Surrogate-model predictions

Q: What does surrogate HSE06 give for Co migration by the interstitial mechanism in SiC (P63mc) (4H, charge 0)?
A: The migration barrier is 1.52 eV.

Task: estimate the ML-estimated HSE06 result for vanadium migration by the interstitial mechanism in CaF2 (Fm-3m) (fluorite-type, charge +1).
Answer: migration barrier 1.61 eV

Task: estimate the surrogate r2SCAN result for W migration by the interstitial mechanism in ZrO2 (P42/nmc) (tetragonal, charge +6).
Answer: migration barrier 3.12 eV

Task: estimate the estimated r2SCAN result for S migration by the vacancy mechanism in ZnSe (F-43m) (zinc-blende, on Se's site, paired with a vacancy of Se, charge 0).
Answer: migration barrier 2.2 eV

Task: estimate the estimated r2SCAN result for C-vacancy-assisted migration of C-site O in carbon (C) (Fd-3m) (diamond-cubic, singly negative).
Answer: migration barrier 5.58 eV

Task: estimate the ML-estimated r2SCAN result for interstitial Cl diffusion in magnesium oxide (MgO) (Fm-3m) (rock-salt, singly negative).
Answer: migration barrier 1.45 eV

Task: estimate the surrogate HSE06 result for interstitial Ru diffusion in indium phosphide (InP) (F-43m) (zinc-blende, triply positive).
Answer: migration barrier 1.53 eV

Q: What does ML-predicted r2SCAN give for Zn-vacancy-assisted migration of Zn-site Ge in zinc oxide (ZnO) (P63mc) (wurtzite, doubly negative)?
A: The migration barrier is 1.31 eV.

Q: What does ML-estimated HSE06 give for B-vacancy-assisted migration of B-site La in boron arsenide (BAs) (F-43m) (zinc-blende, singly positive)?
A: The migration barrier is 4.2 eV.

Task: estimate the ML-estimated r2SCAN result for P migration by the interstitial mechanism in Al2O3 (R-3c) (corundum, charge +1).
Answer: migration barrier 1.92 eV

Q: What does estimated r2SCAN give for Ge migration by the interstitial mechanism in LiTaO3 (R3c) (rhombohedral, charge +4)?
A: The migration barrier is 2.57 eV.

Task: estimate the surrogate r2SCAN result for interstitial Si diffusion in tin monoxide (SnO) (P4/nmm) (tetragonal, doubly positive).
Answer: migration barrier 1.03 eV